Estimates, from a fitted model

# ML-estimated fusion temperature [kelvins]; ML-estimated formation enthalpy per atom [eV/atom]; ML-estimated modulus of rigidity [GPa]; ML-estimated bulk modulus [gigapascals]
Mo3 S5 1506, -0.9, 64, 106
Fe3Hg2Se2 928, -0.18, 19.3, 47.1
O5 Sm2 Zr1 2536, -3.8, 71, 144
cubic La4 P3 (I-43d, #220) 2097, -1.5, 36.5, 80
Cl4 N1 Rb1 Y2 1124, -2.4, 16.1, 31.0
Ba1 Ni5 1474, -0.07, 48.5, 107
O6 Te1 W1 Zn1 1109, -1.7, 33.3, 69
Pb0.66Cd0.34F2 1014, -2.3, 23.6, 62
Ba1 F11 Ir1 Ta1 750, -2.9, 14.9, 26.4
Ce1 Si3 1719, -0.54, 61, 93
Ag1 B1 O2 1048, -1.7, 18.6, 65
CoSnPd 1238, -0.30, 50.0, 156
TaCo 2042, -0.23, 88, 243
LaTb2As3 2337, -1.6, 49.4, 83
Bi1 Si2 859, 0.09, 31.4, 57
Ca1 Cd3 F8 1323, -2.9, 33.6, 94
F6 Sn1 Sr1 1144, -3.3, 16.1, 23.4
Br1 N1 Se1 339, 0.29, 6.8, 12.4
ordered Rb0.5Cs0.5Br 889, -2.1, 7.3, 14.5
Na2TiCl6 693, -1.9, 7.8, 16.0
CuGeB (P4/nmm) 1027, 0.08, 65, 128
La2H5C3BrO 936, -1.0, 17.7, 34.2
B2 Co1 Dy1 1896, -0.60, 107, 173
Br3 Cs1 Zn1 681, -1.6, 6.0, 12.1
YVCd2O6 1504, -2.4, 42.8, 115
CeIn2 1540, -0.57, 31.9, 60
Ag2 Be1 Se4 Sn1 1117, -0.42, 18.1, 52
Al2 Ba5 856, -0.12, 8.1, 15.8
Br3 Mo2 Te8 766, -0.26, 11.3, 20.1
Cs1.1Rb0.9 311, -0.06, 0.79, 2.19
BrNO 263, 0.08, 5.5, 8.7
Ce1 Na3 S3 1408, -1.8, 20.2, 37.9